Approximate values: calculated results with some random noise added.

Using approximate HSE06+SOC, we find that the conduction band offset E_c(Cd₀.₈₁₂₅Mg₀.₁₈₇₅Se₀.₁₂₅Te₀.₈₇₅) − E_c(CdTe) for the interface of CdTe with Cd₀.₈₁₂₅Mg₀.₁₈₇₅Se₀.₁₂₅Te₀.₈₇₅, strained to CdTe (001) is 0.37 eV.
The approximate HSE06+SOC value of the conduction band offset E_c(CdS₀.₃₇₅Se₀.₅Te₀.₁₂₅) − E_c(Al₀.₅₆₂₅Ga₀.₄₃₇₅As₀.₁₈₇₅Sb₀.₈₁₂₅) for Al0.5625Ga0.4375As0.1875Sb0.8125/CdS0.375Se0.5Te0.125 on GaSb(110) (remark: this method failed a lab check: barrier for electrons) is about -1.00 eV.
Here the conduction band offset E_c(In₀.₀₆₂₅Al₀.₉₃₇₅Sb) − E_c(GaSb) for GaSb/In0.0625Al0.9375Sb on GaSb(110) is given by approximate HSE06+SOC as about 0.31 eV.
The approximate HSE06+SOC number for the conduction band offset E_c(MgSe₀.₈₇₅Te₀.₁₂₅) − E_c(AlAs₀.₄₃₇₅Sb₀.₅₆₂₅) of the interface of AlAs₀.₄₃₇₅Sb₀.₅₆₂₅ with MgSe₀.₈₇₅Te₀.₁₂₅, strained to InP (110) (remark: this method failed a lab check: barrier for electrons) is -0.28 eV.
In the case of PbSn0.5Ti0.5O3/SrHfO3 on SrHfO3(001) (remark: this method failed a lab check: barrier for electrons), the conduction band offset E_c(SrHfO₃) − E_c(PbSn₀.₅Ti₀.₅O₃) from approximate dielectric-dependent hybrid+SOC is 2.1 eV.
Note that the approximate HSE06+SOC conduction band offset E_c(Hg₀.₃₁₂₅Cd₀.₆₈₇₅S₀.₅Te₀.₅) − E_c(CdS₀.₂₅Te₀.₇₅) for the interface of CdS₀.₂₅Te₀.₇₅ with Hg₀.₃₁₂₅Cd₀.₆₈₇₅S₀.₅Te₀.₅, strained to Zn₀.₄₃₇₅Mg₀.₅₆₂₅Te (110) is -0.50 eV.
